Estimates from a network trained on simulations for materials that may not exist.

Crystal & Symmetry & Method & Interband ε2 (1 eV) \\
\hline
MnSi4Sn3IrRu6 & F222 & ML-r2SCAN meta-GGA & 21 \\
Te2HfSb3 & I4/mmm, No. 139 & ML-r2SCAN meta-GGA & 31 \\
Ca2Ru3SnGe & Cm, No. 8 & ML-r2SCAN meta-GGA & 29 \\
Y3SO & R3, No. 146 & ML-r2SCAN+rVV10 & 21 \\
NbRhZn & P-62m & ML-r2SCAN meta-GGA & 34 \\
La3Rh2InSn3 & P-62m & ML-r2SCAN meta-GGA & 31 \\
MnTiNbN2 & P4/nmm & ML-r2SCAN meta-GGA & 27 \\
Ta10NbAlNi & I4/m, No. 87 & ML-r2SCAN meta-GGA & 57 \\